Properties predicted by machine learning for known or invented materials (not simulated directly):

Calculations on Fe2Ge13Mo9Pd2 (space group C2/m) with ML-HSE06 yield an estimated bandgap energy of 0.00 eV.